Estimated by a model fitted to DFT

- rhombohedral LaAlO3, Sc at a La site paired with a missing La atom: ML-estimated HSE06 (remark: shallow levels aren't counted) transition level below conduction band (0/-1) 4.83 eV